Surrogate-model predictions

According to ML-predicted HSE06, one C atom in place of a host Si atom and the N_i defect on neighbouring sites in zinc-blende SiGe [F-43m] (an ordered alloy) has a pair binding energy at total charge -1 of 0.74 eV.
According to estimated HSE06, a Si_Hf substitution paired with substitutional Zr on the Hf sublattice in hafnon, HfSiO4 has a reaction energy gain for Si_Hf(-2) + Zr_Hf(0) → Si_Hf–Zr_Hf(-2) of 0.21 eV.
According to ML-estimated HSE06, a W atom occupying a Zr site beside Cl at an O site in monoclinic ZrO2 [P21/c] (remark: shallow levels aren't counted) has a position of the +2/+1 level above the VBM of 3.18 eV.
According to surrogate r2SCAN, F in interstitial configuration carrying total charge +1 in GaP (zinc-blende) has a kinetic barrier to long-range diffusion of 1.45 eV.
According to ML-predicted HSE06, a vacancy on the Si site beside Re replacing a Si atom in Si2N2O [Cmc21] has a fixed-charge binding energy for Re_Si(+1) + v_Si(-1) → Re_Si–v_Si(0) of 2.9 eV.
At the surrogate HSE06 level, an extra, interstitial Cr atom beside Ge in place of one Si atom in β-Si3N4 [P63/m] (remark: shallow levels aren't counted) shows a transition level above valence band (+1/0) of 3.3 eV.
According to surrogate r2SCAN, interstitially diffusing Sc with charge +1 in GaAs (zinc-blende) has a diffusion barrier of 1.4 eV.
At the ML-estimated HSE06 level, a nearest-neighbor pair of F on the Si site and Al at a Si site in 3C-SiC shows a complex binding energy, Al_Si(-1) + F_Si(+3) → Al_Si–F_Si(+2) of 1.56 eV.
At the ML-predicted HSE06 level, the first-neighbour pair formed by the Zn_Be substitutional defect and a single S atom replacing O in wurtzite BeO [P63mc] shows a charge-conserving binding energy for S_O(0) + Zn_Be(-2) → S_O–Zn_Be(-2) of 1.15 eV.
According to ML-predicted HSE06, the Ga vacancy next to a C interstitial in β-Ga2O3 has a defect-pair binding energy for v_Ga(-2) + C_i(+2) → v_Ga–C_i(0) of 4.67 eV.
According to ML-estimated HSE06, a nearest-neighbor pair of Zn at a Ge site and a Zn atom occupying a Ge site in Ge-I (remark: shallow levels aren't counted) has a -2/-3 thermodynamic level (from VBM) of 0.49 eV.
At the ML-estimated HSE06 level, the first-neighbour pair formed by an extra O atom between lattice sites and one Pd atom in place of a host Si atom in silicon shows a complex binding energy with E_F at the conduction band's bottom of 0.48 eV.